Machine-learning estimates, not calculations

Q: What does ML-r2SCAN meta-GGA give for gold-vacancy-assisted migration of gold-site beryllium in fcc gold?
A: The migration barrier is 0.37 eV.

Q: What does ML-r2SCAN meta-GGA give for Co_i migration in orthorhombic disilicon dinitride oxide (triply positive)?
A: The migration barrier is 0.6 eV.

Task: estimate the ML-predicted r2SCAN meta-GGA result for Se_i migration in ordered crystalline IGZO (doubly positive).
Answer: migration barrier 1.09 eV

Q: What does ML-estimated r2SCAN meta-GGA give for Mn_i migration in zinc-blende ZnTe (doubly positive)?
A: The migration barrier is 0.57 eV.

Q: What does ML-estimated r2SCAN meta-GGA give for Pd_i migration in monoclinic hafnium dioxide (doubly positive)?
A: The migration barrier is 3.71 eV.

Q: What does ML-r2SCAN meta-GGA give for Ge migration by the interstitial mechanism in GaP (F-43m) (zinc-blende, charge 0)?
A: The migration barrier is 0.78 eV.

Q: What does surrogate r2SCAN meta-GGA give for As_i migration in wurtzite gallium(III) nitride (net charge +5)?
A: The migration barrier is 1.99 eV.

Task: estimate the ML-r2SCAN meta-GGA result for titanium-vacancy-assisted migration of titanium-site yttrium in rutile titania (net charge -5).
Answer: migration barrier 1.98 eV

Q: What does ML-r2SCAN meta-GGA give for Pt_i migration in zinc-blende cadmium telluride (net charge 0)?
A: The migration barrier is 0.59 eV.

Q: What does ML-r2SCAN meta-GGA give for silicon-vacancy-assisted migration of silicon-site bismuth in 4H-silicon carbide (singly negative)?
A: The migration barrier is 4.22 eV.

Task: estimate the estimated r2SCAN meta-GGA result for Cu migration by the vacancy mechanism in BeO (P63mc) (wurtzite, on Be's site, paired with a vacancy of Be, charge -1).
Answer: migration barrier 1.9 eV

Task: estimate the ML-r2SCAN meta-GGA result for phosphorus-vacancy-assisted migration of phosphorus-site chlorine in zinc-blende indium(III) phosphide (triply positive).
Answer: migration barrier 2.22 eV

Task: estimate the ML-estimated r2SCAN meta-GGA result for Co_i migration in tetragonal stannous oxide (triply positive).
Answer: migration barrier 1 eV

Q: What does ML-estimated r2SCAN meta-GGA give for aluminum-vacancy-assisted migration of aluminum-site strontium in corundum aluminium oxide (net charge -4)?
A: The migration barrier is 2.6 eV.

Q: What does surrogate r2SCAN meta-GGA give for Mn_i migration in ordered zinc-blende In0.5Ga0.5As (net charge 0)?
A: The migration barrier is 0.3 eV.

Task: estimate the ML-predicted HSE06 hybrid DFT result for Ge_i migration in rhombohedral lithium tantalate (doubly positive).
Answer: migration barrier 1.61 eV